Machine-learning estimates, not calculations

cubic LaSn3 (111) deposited on trigonal HfTe2 (0001) was studied in ML-r2SCAN+rVV10, where its work per unit area to separate the interface into two free surfaces equals 0.55 J/m2.

Within ML-r2SCAN+rVV10, tetragonal MoSi2 (110) deposited on cubic AlAs (111)A (remark: this method failed a lab check: work of separation) is found to have a work per unit area to separate the interface into two free surfaces of 1.58 J/m2.

Y (0001)/TaN (001) (rock salt type) was studied in ML-r2SCAN+rVV10 (remark: this method has passed no lab check, and failed one on pairs that react), where its reversible work per unit area to separate the interface into two free surfaces equals 2.73 J/m2.

Within ML-r2SCAN+rVV10, cubic TiIr3 (100) deposited on rhombohedral RbHoS2 (11-20) (remark: this method failed a lab check: work of separation) is found to have a work per unit area to separate the interface into two free surfaces of 1.81 J/m2.

trigonal CaZn2P2 (0001) deposited on SiO2 (110) [I-42d] was studied in ML-r2SCAN+rVV10, where its work per unit area to separate the interface into two free surfaces equals 1.11 J/m2.

hexagonal NbAu2 (11-20) deposited on rhombohedral MgCN2 (01-12) was studied in ML-r2SCAN+rVV10 (remark: this method failed a lab check: work of separation), where its work per unit area to separate the interface into two free surfaces equals 0.88 J/m2.

Within ML-r2SCAN+rVV10, rhombohedral Bi3Se4 (0001) deposited on tetragonal Ti5Te4 (110) is found to have a work per unit area to separate the interface into two free surfaces of 0.67 J/m2.

cubic SrPd2 (111) deposited on hexagonal InGaO3 (0001) was studied in ML-r2SCAN+rVV10 (remark: this method failed a lab check: work of separation), where its work per unit area to separate the interface into two free surfaces equals 1.82 J/m2.

Within ML-r2SCAN+rVV10, P-31m Ta2N(11-2-1) on P63/mmc Tc(10-10) is found to have a work per unit area to separate the interface into two free surfaces of 5.04 J/m2.

Within ML-r2SCAN+rVV10, hexagonal WC (10-10) deposited on rhombohedral Pd20Te7 (11-20) is found to have a work per unit area to separate the interface into two free surfaces of 2.73 J/m2.

tetragonal Ta2Ni (101) deposited on hexagonal WC (10-11) was studied in ML-r2SCAN+rVV10, where its work per unit area to separate the interface into two free surfaces equals 5.33 J/m2.

Within ML-r2SCAN+rVV10, hexagonal Mg (10-10) deposited on rhombohedral Bi (0001) is found to have a work per unit area to separate the interface into two free surfaces of 0.69 J/m2.

CsCl-type NdCd (110) deposited on tetragonal BaNb4O6 (100) was studied in ML-r2SCAN+rVV10, where its work per unit area to separate the interface into two free surfaces equals 2.28 J/m2.

Within ML-r2SCAN+rVV10, Cu3Au(111) on V-ended V3Si(001) (A15 structure) (remark: this method has passed no lab check, and failed one on pairs that react) is found to have a reversible work per unit area to separate the interface into two free surfaces of 3.73 J/m2.

Within ML-r2SCAN+rVV10, P-421c Pd4S(100) on P63/mmc Re(0001) is found to have a work per unit area to separate the interface into two free surfaces of 4.15 J/m2.

hexagonal Nb3S4 (10-10) deposited on CsCl-type NdCd (100) was studied in ML-r2SCAN+rVV10, where its work per unit area to separate the interface into two free surfaces equals 2.25 J/m2.

Within ML-r2SCAN+rVV10, cubic SrPd2 (111) deposited on bcc Mo (100) is found to have a work per unit area to separate the interface into two free surfaces of 2.59 J/m2.

cubic Nb3Sn (110) deposited on antiperovskite Sr3BiN (110) was studied in ML-r2SCAN+rVV10 (remark: this method failed a lab check: work of separation), where its work per unit area to separate the interface into two free surfaces equals 2.35 J/m2.

Within ML-r2SCAN+rVV10, P-3m1 SrMg2As2(0001) on Fdd2 Sr3As4(010) is found to have a work per unit area to separate the interface into two free surfaces of 0.67 J/m2.

Within ML-r2SCAN+rVV10, cubic CoSi (110) deposited on cubic SiGe (110) (remark: this method failed a lab check: work of separation) is found to have a work per unit area to separate the interface into two free surfaces of 2.29 J/m2.

I4/mmm Bi2O2Se(101) on Pnma YCuS2(001) was studied in ML-r2SCAN+rVV10, where its work per unit area to separate the interface into two free surfaces equals 0.52 J/m2.

P6/mmm YCu5(10-10) on P-6m2 WN(10-10) was studied in ML-r2SCAN+rVV10, where its work per unit area to separate the interface into two free surfaces equals 2.73 J/m2.

orthorhombic HfSi2 (021) deposited on cubic TmAu (110) was studied in ML-r2SCAN+rVV10, where its work per unit area to separate the interface into two free surfaces equals 2.51 J/m2.

Within ML-r2SCAN+rVV10, cubic FeRh (110) deposited on tetragonal MnGa (001) is found to have a work per unit area to separate the interface into two free surfaces of 3.94 J/m2.